Estimates for ideal, clean interfaces

crystal; method; work of separation [J/m^2]
t-ZrO2(001) on Sc4C3(100); ML-r2SCAN+rVV10; 1.97
ThIr5(11-21) on FeCo(110); ML-r2SCAN+rVV10; 4.24
InGaAs2(100) [zincblende (110)] on barium zincate (01-12); ML-r2SCAN+rVV10; 1.06
P4/mbm V3B2(110) on P-6m2 MoP(10-11); ML-r2SCAN+rVV10; 4.88